InP/AlAs0.5625Sb0.4375 heterojunction (substrate: InP(001)) / ML-HSE06+SOC (remark: this method failed a lab check) / valence band offset of InP with respect to AlAs0.5625Sb0.4375 -0.40 eV
GaAs0.5625Sb0.4375/In0.625Al0.375P heterojunction (substrate: GaP(001)) / ML-HSE06+SOC (remark: this method failed a lab check) / valence band offset of GaAs0.5625Sb0.4375 with respect to In0.625Al0.375P 1.27 eV
In0.3125Ga0.6875As0.4375P0.5625/Al0.3125Ga0.6875As heterojunction (substrate: GaAs(001)) / ML-HSE06+SOC (remark: this method failed a lab check) / valence band offset of In0.3125Ga0.6875As0.4375P0.5625 with respect to Al0.3125Ga0.6875As -0.03 eV
Ge/Al0.1875Ga0.8125As0.75Sb0.25 heterojunction (substrate: GaAs(001)) / ML-HSE06+SOC (remark: this method failed a lab check) / valence band offset of Ge with respect to Al0.1875Ga0.8125As0.75Sb0.25 0.31 eV
Ge0.90625Sn0.09375/Zn0.4375Cd0.5625S heterojunction (substrate: ZnSe(110)) / ML-HSE06+SOC (remark: this method failed a lab check) / valence band offset of Ge0.90625Sn0.09375 with respect to Zn0.4375Cd0.5625S 2.24 eV
Cd0.875Mg0.125Se/In0.3125Ga0.6875As0.1875Sb0.8125 heterojunction (substrate: GaSb(001)) / ML-HSE06+SOC (remark: this method failed a lab check) / valence band offset of Cd0.875Mg0.125Se with respect to In0.3125Ga0.6875As0.1875Sb0.8125 -1.49 eV
In0.6875Al0.3125As/AlAs heterojunction (substrate: GaSb(001)) / ML-HSE06+SOC (remark: this method failed a lab check) / valence band offset of In0.6875Al0.3125As with respect to AlAs 0.12 eV
GaSb/In0.625Ga0.375As heterojunction (substrate: InP(110)) / ML-HSE06+SOC (remark: this method failed a lab check) / valence band offset of GaSb with respect to In0.625Ga0.375As 0.84 eV
In0.75Ga0.25As0.4375P0.5625/In0.8125Al0.1875As0.8125Sb0.1875 heterojunction (substrate: AlP0.375Sb0.625(110)) / ML-HSE06+SOC (remark: this method failed a lab check) / valence band offset of In0.75Ga0.25As0.4375P0.5625 with respect to In0.8125Al0.1875As0.8125Sb0.1875 -0.49 eV
InAs0.25P0.75/GaSb heterojunction (substrate: Si0.75Ge0.25(001)) / ML-HSE06+SOC (remark: this method failed a lab check) / valence band offset of InAs0.25P0.75 with respect to GaSb -1.18 eV
In0.6875Al0.3125P/Al0.5Ga0.5As0.25Sb0.75 heterojunction (substrate: GaP0.9375Sb0.0625(110)) / ML-HSE06+SOC (remark: this method failed a lab check) / valence band offset of In0.6875Al0.3125P with respect to Al0.5Ga0.5As0.25Sb0.75 -1.27 eV
MgS/In0.5Al0.5As on InP(110) / ML-HSE06+SOC (remark: this method failed a lab check) / valence band offset of MgS with respect to In0.5Al0.5As -2.11 eV
GaSb/In0.3125Al0.6875As heterojunction (substrate: InAs(110)) / ML-HSE06+SOC (remark: this method failed a lab check) / valence band offset of GaSb with respect to In0.3125Al0.6875As 0.80 eV
In0.75Ga0.25As0.1875P0.8125/Zn0.25Cd0.1875Mg0.5625S heterojunction (substrate: In0.75Al0.25P0.9375Sb0.0625(110)) / ML-HSE06+SOC (remark: this method failed a lab check) / valence band offset of In0.75Ga0.25As0.1875P0.8125 with respect to Zn0.25Cd0.1875Mg0.5625S 1.51 eV
In0.1875Al0.1875Ga0.625As0.5Sb0.5/InP heterojunction (substrate: InAs0.5P0.5(001)) / ML-HSE06+SOC (remark: this method failed a lab check) / valence band offset of In0.1875Al0.1875Ga0.625As0.5Sb0.5 with respect to InP 0.66 eV
AlAs0.0625P0.9375/Zn0.875Cd0.125Se0.9375Te0.0625 on GaAs(001) / ML-HSE06+SOC (remark: this method failed a lab check) / valence band offset of AlAs0.0625P0.9375 with respect to Zn0.875Cd0.125Se0.9375Te0.0625 -0.08 eV
In0.9375Ga0.0625As/In0.1875Ga0.8125As0.875P0.125 heterojunction (substrate: In0.875Al0.125As(001)) / ML-HSE06+SOC (remark: this method failed a lab check) / valence band offset of In0.9375Ga0.0625As with respect to In0.1875Ga0.8125As0.875P0.125 -0.19 eV
In0.6875Al0.25Ga0.0625As/In0.6875Al0.3125As on InP(001) / ML-HSE06+SOC (remark: this method failed a lab check) / valence band offset of In0.6875Al0.25Ga0.0625As with respect to In0.6875Al0.3125As 0.03 eV
GaN/In0.1875Al0.8125N on In0.0625Ga0.9375N(0001) / ML-HSE06+SOC (remark: this method failed a lab check) / valence band offset of GaN with respect to In0.1875Al0.8125N 0.31 eV
AlP0.75Sb0.25/In0.875Al0.125P heterojunction (substrate: GaAs(001)) / ML-HSE06+SOC (remark: this method failed a lab check) / valence band offset of AlP0.75Sb0.25 with respect to In0.875Al0.125P 0.12 eV
MgSe/In0.5Ga0.5As heterojunction (substrate: InP(001)) / ML-HSE06+SOC (remark: this method failed a lab check) / valence band offset of MgSe with respect to In0.5Ga0.5As -1.81 eV
In0.5Al0.5P/In0.4375Ga0.5625As heterojunction (substrate: GaAs(001)) / ML-HSE06+SOC (remark: this method failed a lab check) / valence band offset of In0.5Al0.5P with respect to In0.4375Ga0.5625As -0.92 eV
GaAs0.25P0.75/Al0.375Ga0.625P heterojunction (substrate: In0.1875Ga0.8125P(001)) / ML-HSE06+SOC (remark: this method failed a lab check) / valence band offset of GaAs0.25P0.75 with respect to Al0.375Ga0.625P 0.33 eV
In0.3125Ga0.6875As0.3125Sb0.6875/In0.25Ga0.75Sb heterojunction (substrate: GaSb(001)) / ML-HSE06+SOC (remark: this method failed a lab check) / valence band offset of In0.3125Ga0.6875As0.3125Sb0.6875 with respect to In0.25Ga0.75Sb -0.19 eV
Al0.4375Ga0.5625Sb/AlAs0.4375Sb0.5625 heterojunction (substrate: GaSb(001)) / ML-HSE06+SOC (remark: this method failed a lab check) / valence band offset of Al0.4375Ga0.5625Sb with respect to AlAs0.4375Sb0.5625 0.40 eV
InAs0.6875P0.3125/AlAs heterojunction (substrate: GaAs0.4375Sb0.5625(110)) / ML-HSE06+SOC (remark: this method failed a lab check) / valence band offset of InAs0.6875P0.3125 with respect to AlAs 0.40 eV
In0.625Al0.125Ga0.25As/In0.6875Ga0.3125As0.5P0.5 heterojunction (substrate: InP(001)) / ML-HSE06+SOC (remark: this method failed a lab check) / valence band offset of In0.625Al0.125Ga0.25As with respect to In0.6875Ga0.3125As0.5P0.5 0.14 eV
Al0.125Ga0.875As0.8125Sb0.1875/Ge heterojunction (substrate: GaAs(001)) / ML-HSE06+SOC (remark: this method failed a lab check) / valence band offset of Al0.125Ga0.875As0.8125Sb0.1875 with respect to Ge -0.36 eV
In0.0625Al0.625Ga0.3125As/Al0.9375Ga0.0625As0.8125P0.1875 heterojunction (substrate: In0.125Ga0.875As(001)) / ML-HSE06+SOC (remark: this method failed a lab check) / valence band offset of In0.0625Al0.625Ga0.3125As with respect to Al0.9375Ga0.0625As0.8125P0.1875 0.22 eV
In0.0625Al0.25Ga0.6875N/In0.25Al0.75N heterojunction (substrate: GaN(0001)) / ML-HSE06+SOC (remark: this method failed a lab check) / valence band offset of In0.0625Al0.25Ga0.6875N with respect to In0.25Al0.75N 0.05 eV
Hg0.125Cd0.875S0.125Te0.875/Hg0.125Cd0.875Te on CdTe(001) / ML-HSE06+SOC (remark: this method failed a lab check) / valence band offset of Hg0.125Cd0.875S0.125Te0.875 with respect to Hg0.125Cd0.875Te -0.04 eV
In0.75Al0.25As0.9375P0.0625/In0.375Ga0.625As0.9375P0.0625 heterojunction (substrate: InP(001)) / ML-HSE06+SOC (remark: this method failed a lab check) / valence band offset of In0.75Al0.25As0.9375P0.0625 with respect to In0.375Ga0.625As0.9375P0.0625 -0.14 eV